Properties predicted by machine learning for known or invented materials (not calculations):

AlZnSbTe(100) surface [I212121] by ML-RPBE => adsorption energy of CO by RPBE -0.26 eV
C13H10As2O [P21] by ML-r²SCAN+rVV10 => mean electron mass 4.5 electron masses